Fe2Be3B (P63/mmc); ML-r²SCAN; solar absorptance at zero transmittance 43.0 %